Compound; Space group; Case; Method; Remark; Result
a-Al-Ta-O (cation ratio Al:Ta = 75:25); -; -; an ML model of a learned potential; -; ρ 4.56 g/cc
MgAl8; I4/mmm, No. 139; -; ML-r2SCAN; -; modulus of elasticity in shear 37.6 GPa
Ca3In2N4; C2/c, No. 15; (11-1) surface plane, from the bulk band edges; ML-r2SCAN; -; VBM depth below vacuum 3.28 eV
Hf6Al7; R-3m, No. 166; (10-11) surface plane; ML-r2SCAN; -; WF 3.90 eV
amorphous Si63P23W14; -; -; ML-r2SCAN; "a learned potential made the glass; the modulus is about 15% above a fully relaxed glass's"; E 109 GPa
LiCeCu2SiNiSb3; Pm, No. 6; -; ML-r2SCAN; -; formation energy -0.47 eV/atom
Ca3MgHf3ZrO12; P4_1, No. 76; -; ML-HSE06; -; electronic contribution to the dielectric constant 3.74
Mg2Ag5Ga5; C2, No. 5; -; ML-r2SCAN; -; formation energy -0.03 eV/atom
BaSr3Hf2Ti2O12; R3m, No. 160; -; ML-r²SCAN+rVV10; -; estimated bandgap energy 2.92 eV
CsCl-type LuCu; -; (221) surface plane; ML-r2SCAN; -; surface energy γ 1.44 J m⁻²
1L-BiOI contacted by 1T-TaS2; -; -; ML-r²SCAN+rVV10 with HSE06 band edges; this method failed a lab check; n-SBH 0.45 eV
a-P-Co-N (42 at.% Co and 4 at.% N, balance P); -; -; ML-r2SCAN; a learned potential made the glass; ρ 5.62 g/cc
amorphous SiO2/HfO2 with an oxide layer of 50% Ba and 50% Ho; -; -; ML-r2SCAN; "a learned potential made the glass; this method failed a lab check; the HfO2 is largely crystalline"; gate threshold voltage shift -0.921 V
NbO1.82N0.45/4H-SiC heterojunction; -; -; ML-r²SCAN with hybrid band edges; "a learned potential made the glass; this method failed a lab check"; conduction-edge offset (insulator relative to the semiconductor) -0.60 eV
β-Sc2S3/β-(InxGa1−x)2O3 (x = 0.125) heterostructure on β-Al0.25Ga1.75O3(−201); -; -; an ML model of a dielectric-dependent hybrid + SOC; this method failed a lab check; valence band lineup (first layer measured from the second layer) 0.21 eV
Cd0.0625Mg0.9375S0.75Te0.25/AlP0.375Sb0.625 on In0.375Al0.625As(001); -; -; ML-HSE06 + SOC; this method failed a lab check; conduction band lineup (second layer measured from the first layer) -0.08 eV
Ag4Au3Ga; Immm, No. 71; -; ML-r2SCAN; -; modulus of elasticity in shear 23.8 GPa
Ni3Sr; Fm-3m, No. 225; -; ML-r2SCAN; -; orientation-averaged linear expansion coefficient α(300 K) 15.4 ×10⁻⁶ K⁻¹
Na3HfRuO6; R-3c, No. 167; Sm substituting for Na; ML-r²SCAN with HSE06 band edges; "further charges may be stable; 4f levels left out"; acceptor level (0/-) above E_v 2.68 eV
KBiO3; R-3, No. 148; -; ML-r2SCAN; -; static relative permittivity 9.0
GdZn2Ge; P4/mmm, No. 123; (001) surface plane; ML-RPBE; -; ΔE_HCOO* (RPBE) -2.57 eV
ZnGaY2SiN5; P2_1, No. 4; (10-3) surface plane; ML-r2SCAN; -; surface energy γ 1.57 J m⁻²
Ba2Ga2O5; P2_1/c, No. 14; Ga monovacancy; ML-HSE06; further charges may be stable; acceptor level (0/-) above E_v 1.75 eV
Y2Fe9Co8; R-3c; -; ML-r2SCAN; -; plasma energy ħω_p 3.60 eV